Output of a DFT surrogate for possibly hypothetical materials (not simulated directly).

[ML-r²SCAN+rVV10 with HSE06 band edges] K-terminated KMgF3(001)/TiN(001) interface: Schottky barrier height for electrons = 3.04 eV
[ML-r²SCAN+rVV10 with HSE06 band edges] NaCl(001)/Zn(0001) interface: Schottky barrier height for electrons = 3.07 eV
[ML-r²SCAN+rVV10 with HSE06 band edges] SrO(001)/Cr(110) interface: Schottky barrier height for electrons = 1.60 eV
[ML-r²SCAN+rVV10 with HSE06 band edges] 4H-structured SiC(11−20)/Rh(111) interface: Schottky barrier height for electrons = 1.76 eV